ML estimates for real and hypothetical materials:

ML-r2SCAN+U gives Mo and Si on each other's sites in MoSi<sub>2</sub>O<sub>7</sub> in P4/mnc (charge: 0) a site-exchange energy for two neighboring atoms of 2.20 eV.
ML-r2SCAN meta-GGA gives Au and Pd on each other's sites in LuPd3Au3 in P-62m (charge: 0) a site-exchange energy for two neighboring atoms of 0.16 eV.
ML-r2SCAN meta-GGA gives Y and Te on each other's sites in Y<sub>2</sub>TeO<sub>6</sub> in P321 (charge: 0) a site-exchange energy for two neighboring atoms of 4.25 eV.
ML-r2SCAN+U predicts that W and Y on each other's sites in Y<sub>2</sub>WO<sub>5</sub> in Pnma (charge: 0) has a site-exchange energy for two neighboring atoms of 2.84 eV.
ML-r2SCAN meta-GGA gives S and Al on each other's sites in Al<sub>5</sub>S<sub>4</sub> in C2/m (charge: 0) a site-exchange energy for two neighboring atoms of 3.15 eV.
ML-r2SCAN+rVV10 gives Pt and Zn on each other's sites in PtZn in R-3m (charge: 0) a site-exchange energy for two neighboring atoms of 1.30 eV.
ML-r2SCAN meta-GGA gives Pd and Rh on each other's sites in PdRh<sub>4</sub> in Ccce (charge: 0) a site-exchange energy for two neighboring atoms of -0.04 eV.
ML-r2SCAN meta-GGA gives Au and Pd on each other's sites in Sr2PdAu3 in P6/mmm (charge: 0) a site-exchange energy for two neighboring atoms of 0.18 eV.
ML-r2SCAN meta-GGA gives Si and Al on each other's sites in Y3Al5Si in P-62m (charge: 0) a site-exchange energy for two neighboring atoms of 0.46 eV.
ML-r2SCAN meta-GGA gives Fe and Ca on each other's sites in CaFeC<sub>2</sub> in Cc (charge: 0) a site-exchange energy for two neighboring atoms of 5.27 eV.
ML-r2SCAN+rVV10 gives Li and Zn on each other's sites in Li<sub>2</sub>ZnSnSe<sub>3</sub>S in Cm (charge: 0) a site-exchange energy for two neighboring atoms of 0.33 eV.
ML-r2SCAN meta-GGA gives Ca and Sr on each other's sites in Ca<sub>3</sub>Sr<sub>4</sub>O<sub>7</sub> in Immm (charge: 0) a site-exchange energy for two neighboring atoms of -0.09 eV.
ML-r2SCAN meta-GGA predicts that Ga and Si on each other's sites in GaSiAsO<sub>5</sub> in Cmcm (charge: 0) has a site-exchange energy for two neighboring atoms of 1.04 eV.
ML-r2SCAN meta-GGA gives Sc and Ca on each other's sites in CaSc<sub>4</sub>Al<sub>5</sub> in P4/mmm (charge: 0) a site-exchange energy for two neighboring atoms of 0.29 eV.
ML-r2SCAN meta-GGA predicts that Sn and In on each other's sites in Ag<sub>3</sub>InSn<sub>2</sub> in Imm2 (charge: 0) has a site-exchange energy for two neighboring atoms of 0.06 eV.
ML-r2SCAN meta-GGA gives Lu and Ta on each other's sites in Lu3TaS7 in C2221 (charge: 0) a site-exchange energy for two neighboring atoms of 1.19 eV.
ML-r2SCAN meta-GGA gives Cu and Tl on each other's sites in Ca<sub>2</sub>CuTl<sub>2</sub>P<sub>3</sub> in P6<sub>3</sub>/mmc (charge: 0) a site-exchange energy for two neighboring atoms of 1.31 eV.
ML-r2SCAN meta-GGA gives Au and Mg on each other's sites in CaAuMg in Pnma (charge: 0) a site-exchange energy for two neighboring atoms of 1.14 eV.
ML-r2SCAN meta-GGA predicts that Pt and Si on each other's sites in ZrPt2Si2 in I4/mmm (charge: 0) has a site-exchange energy for two neighboring atoms of 1.99 eV.
ML-r2SCAN meta-GGA predicts that Mn and Ti on each other's sites in YPu2Ti2Mn4In2 in P4mm (charge: 0) has a site-exchange energy for two neighboring atoms of 0.25 eV.
ML-r2SCAN meta-GGA predicts that Rh and Pd on each other's sites in TiRhPdSn in I-4m2 (charge: 0) has a site-exchange energy for two neighboring atoms of 0.13 eV.
ML-r2SCAN meta-GGA predicts that Rb and Te on each other's sites in RbTi<sub>6</sub>Te<sub>8</sub> in P-3 (charge: 0) has a site-exchange energy for two neighboring atoms of 3.87 eV.
ML-r2SCAN meta-GGA predicts that La and Co on each other's sites in LaCo<sub>5</sub> in P6/mmm (charge: 0) has a site-exchange energy for two neighboring atoms of 3.07 eV.
ML-r2SCAN meta-GGA predicts that V and Mn on each other's sites in MnV<sub>3</sub>(PO<sub>4</sub>)<sub>6</sub> in P1 (charge: 0) has a site-exchange energy for two neighboring atoms of 0.17 eV.
ML-r2SCAN meta-GGA predicts that Bi and Pd on each other's sites in Ba<sub>2</sub>LaGa<sub>4</sub>Bi<sub>2</sub>Pd<sub>3</sub> in Cmcm (charge: 0) has a site-exchange energy for two neighboring atoms of 1.06 eV.
ML-r2SCAN meta-GGA predicts that a pair of Y_Ti and Ti_Y antisite defects in hexagonal YTiB4 (yttrium titanium boride) in P6/mmm, #191 (charge: 0) has a site-exchange energy for two neighboring atoms of 2.21 eV.
ML-r2SCAN meta-GGA gives Ca and Ge on each other's sites in CaMn2GeN4 in I-42m (charge: 0) a site-exchange energy for two neighboring atoms of 3.27 eV.
ML-r2SCAN meta-GGA predicts that Ba and Y on each other's sites in BaYGe2 in C2/m (charge: 0) has a site-exchange energy for two neighboring atoms of 1.05 eV.
ML-r2SCAN meta-GGA predicts that Mo and B on each other's sites in B<sub>6</sub>MoO<sub>12</sub> in R-3 (charge: 0) has a site-exchange energy for two neighboring atoms of 2.76 eV.
ML-r2SCAN meta-GGA gives Ta and Sc on each other's sites in Sc<sub>4</sub>TaN<sub>5</sub> in I4/m (charge: 0) a site-exchange energy for two neighboring atoms of -0.10 eV.
ML-r2SCAN meta-GGA predicts that Ni and Ga on each other's sites in NiGa2 in Fm-3m (charge: 0) has a site-exchange energy for two neighboring atoms of 1.67 eV.
ML-r2SCAN meta-GGA gives Y and Al on each other's sites in Y<sub>4</sub>AlSe<sub>2</sub> in Cmcm (charge: 0) a site-exchange energy for two neighboring atoms of 3.28 eV.